Estimated by a model fitted to DFT

| compound | space group | case | functional | remark | (+/3+) transition level above the valence band [eV] |
|---|---|---|---|---|---|
| HfO₂ | Pca2₁ | defect pair of the Na interstitial and an O vacancy | ML-hybrid DFT (HSE06) | shallow levels aren't counted | 3.5 |